Values estimated by a neural network for possibly hypothetical materials (not simulated directly).

ML-DFT (r2SCAN) run on Sc-Hf-Cu compound ScHf2Cu (#139) finished: spectral width of the hyperbolic regime = 0.000 eV
ML-r2SCAN + spin-orbit coupling run on cesium actinium bismuth sulfide Cs2AcBiS4 (#10) finished: SOC-induced spin-splitting parameter α (conduction band) = 0.0000 eV Å
ML-DFT (r2SCAN) run on Bi6Te2S (#12) finished: B/G = 1.81
ML-DFT (r2SCAN) run on Ba-Mg-Al compound Ba5Mg4Al (#123) finished: wavelength of the reflectance dip = 698 nm
ML-r2SCAN+U and HSE06 run on GeFe2Br6 (#136) finished: absolute infrared intensity of the most intense band = 641 km/mol
ML-HSE06 + spin-orbit coupling run on In0.3125Al0.1875Ga0.5N/ZnO heterojunction, coherently strained to (0001)-oriented GaN finished: estimated bandgap of ZnO = 2.53 eV
ML-r2SCAN shifted to the HSE06 gap run on Cs5La2CdGaF16 (#74) finished: estimated optical absorption onset relative to E_g = 0.636 eV
ML-DFT (r2SCAN) run on sodium copper hydride Na2CuH3 (#64) finished: electron-polaron mass m_pol = 0.91 m0
ML-DFT (r2SCAN) run on LaY4Au5 (P6/mmm) finished: Drude plasma energy (maximum over directions) = 4.28 eV
ML-r2SCAN shifted to the HSE06 gap run on francium mercury fluoride Fr2HgF4 (#164) finished: photon energy hν at the 1 per micron onset of direct absorption = 5.07 eV
ML-r2SCAN+rVV10 run on As2TeSe6 (#12) finished: v_t = 1.65 km s⁻¹
ML-r2SCAN+rVV10 with HSE06 band edges run on magnesium mercury zinc selenide Mg2HgZnSe4 (#121), Zn-site Al (Al_Zn), at the defect's most favorable μ limit (remark: further charges may be stable) finished: energy of formation for net charge +1 with the electron chemical potential at the VBM = -1.34 eV
ML-r2SCAN with HSE06 band edges run on interface between NiGe and H-terminated diamond(100) (remark: this method failed a lab check) finished: hole barrier height = 0.32 eV
ML-r2SCAN+rVV10 run on NbMo2 (P1) finished: transport spin polarisation = -6 %
ML-DFT (r2SCAN) run on hafnium zinc boride Hf2ZnB3 (#166) finished: lightness in the CIE L*a*b* color space = 74.9
ML-DFT (r2SCAN) run on Ti-V-W-Co compound TiVWCo (#216) finished: spin polarization at E_F = 24 %